Surrogate-model predictions

m-HfO2, cadmium on the hafnium site paired with substitutional sulfur on the oxygen sublattice by surrogate HSE06 (remark: shallow levels aren't counted) -> transition level above valence band (0/-2) 2.59 eV
InGaZnO4 (P2/m), single Zr atom replacing In as a nearest neighbour of a vacancy left by a missing Zn atom, an ordered alloy by estimated HSE06 (remark: shallow levels aren't counted) -> +2/+1 level, VBM-referenced 0.68 eV
4H-SiC (P63mc, #186), vanadium incorporated on the Si sublattice paired with Ti incorporated on the Si sublattice by estimated DFT-HSE06 (remark: shallow levels aren't counted) -> trap level Et − Ev (1+/0) 1.06 eV
alpha-Al2O3 (R-3c), Sr_Al-Zr_Al pair by ML-estimated HSE06 (remark: shallow levels aren't counted) -> ε(0/-1) − E_V 6.62 eV
A-La2O3, substitutional Ta on the La site directly beside a single C atom replacing O by ML-HSE06 (remark: shallow levels aren't counted) -> ε(+4/+2) referenced to the valence band edge 2.8 eV
wurtzite GaN, nearest-neighbour configuration of In at a site normally held by Ga and the Ga vacancy by ML-HSE06 (remark: shallow levels aren't counted) -> location of ε(-2/-3) above the valence band edge 2.25 eV
wurtzite AlN, O on N's site next to Sn on Al's site by estimated HSE06 (remark: shallow levels aren't counted) -> transition level above valence band (0/-2) 5.26 eV
C (Fd-3m), nearest-neighbor pair of Si replacing a C atom and In at a C site by surrogate HSE06 (remark: shallow levels aren't counted) -> position of the +1/0 level above the VBM 2.24 eV
anatase TiO2, P on O's site next to Sn on Ti's site by ML-estimated HSE06 (remark: shallow levels aren't counted) -> thermodynamic charge transition level (+7/+5) from the valence band 1.71 eV
Hf0.5Zr0.5O2 in hafnia's polar orthorhombic form, with Hf and Zr in alternate (001) planes, single As atom replacing Hf next to substitutional W on the Zr site by ML-predicted HSE06 (remark: shallow levels aren't counted) -> ε(+1/0) − E_V 3.28 eV
β-Ga2O3 (C2/m), B on Ga's site next to Ca on Ga's site by surrogate HSE06 (remark: shallow levels aren't counted) -> ε(0/-1) referenced to the valence band edge 1.26 eV
β-Si3N4 (P63/m), Ti_Si-Be_i pair by estimated HSE06 (remark: shallow levels aren't counted) -> 0/-1 thermodynamic level (from VBM) 4.51 eV
SiGe, ordered as zinc blende (the real alloy is random), interstitial Ni with Sc at a site normally held by Ge as its nearest neighbour by ML-predicted HSE06 (remark: shallow levels aren't counted) -> position of the 0/-1 level above the VBM 0.47 eV
cubic BN, As on the N sublattice and Sc substituting for B on neighbouring sites by ML-predicted HSE06 (remark: shallow levels aren't counted) -> location of ε(+3/+2) above the valence band edge 0.13 eV
cuprite Cu2O, Ca replacing a Cu atom paired with Sn substituting for Cu by estimated HSE06 (remark: shallow levels aren't counted) -> +1/0 thermodynamic level (from VBM) 1.27 eV
wurtzite BeO, nearest-neighbour configuration of one Sb atom in place of a host Be atom and an empty Be lattice site by ML-estimated HSE06 (remark: shallow levels aren't counted) -> transition level for +2/+1 relative to the VBM 0.9 eV
monoclinic ZrO2, Ba_Zr-La_Zr pair by surrogate HSE06 (remark: shallow levels aren't counted) -> transition level above valence band (+1/0) 0.5 eV
bixbyite In2O3 (Ia-3), first-neighbour pair formed by Mg occupying one In site and an extra O atom between lattice sites by surrogate HSE06 (remark: shallow levels aren't counted) -> +2/+1 level, VBM-referenced 0.23 eV
ZrSiO4 (I41/amd), Mg on Zr's site next to Sn on Zr's site by ML-HSE06 (remark: shallow levels aren't counted) -> transition level above valence band (-2/-4) 5.55 eV